Neural-network predictions for real and hypothetical materials.

With ML-r2SCAN+D3, we obtain for Te-As-Si-Se glass (33 at.% As, 14 at.% Si and 12 at.% Se, balance Te) (remark: a learned potential made the glass) a predicted electronic gap not counting tail states of 1.3 eV.

Calculations on the (210) facet of Hf₂InSn (Pmma) with ML-r²SCAN yield an E_vac − E_F of 4.2 eV.